Compound, Space group, Functional, Result
MgTiAgAu, F-43m, ML-r2SCAN, DOS(EF) (with SOC) 0.579 per eV per atom
Sr5Nb4O15, P2_1, ML-r2SCAN, elastic constant C33 187 GPa
Ba4TiSi3Te6Pb3, Pmmm, ML-r2SCAN, volume-specific absorption cross-section σ_abs/V of a small sphere in H₂O (700–1350 nm) 3.59 μm²/μm³
Pb16H8Cl2Cu2N4O2, P-1, ML-r2SCAN+rVV10, "κph,min 0.319 W/m-K"
Li6InBO7, P-1, ML-r2SCAN, "κph,min 1.83 W/m-K"
Mn4CuAg3Bi4As4, P-3m1, ML-r2SCAN+rVV10, volume-specific absorption cross-section σ_abs/V of a small sphere in H₂O (400–700 nm) 13.8 μm²/μm³
Sc3Ru2Pt, P-3m1, ML-r2SCAN, interband imaginary permittivity ε″ at 1 eV 24.4
Fe2PBr8, Cm, ML-r2SCAN+U+rVV10 shifted to the HSE06 gap, "E_onset (direct absorption, α = 1/μm) 1.63 eV"
MgTiOF4, Pbcn, ML-HSE06, predicted smallest direct gap 5.51 eV
K2Dy2Ge3Te7Se3, P2_1/c, ML-r2SCAN+rVV10, Debye temperature from the mean phonon frequency 222 K
C16Ba12Cd3N2O16, P-1, ML-r2SCAN+rVV10 shifted to the HSE06 gap, RI at 589 nm 2.07
V2H13C18S2NO5, P-1, ML-HSE06, predicted band gap with SOC 2.60 eV